According to ML-r2SCAN shifted to the HSE06 gap, KTaI6 (P42/mcm) has a real part of the refractive index at 589 nm with the electric field perpendicular to c of 3.25.